Machine-learning estimates, not calculations

{"compound": "rutile stannic oxide", "system": "pair made of substitutional W on the Sn site and substitutional La on the Sn site (W_Sn–La_Sn)", "method": "ML-estimated hybrid DFT (HSE06)", "binding energy (positive if they attract) (La_Sn(-1) + W_Sn(+1) → La_Sn–W_Sn(0)) [eV]": 0.79}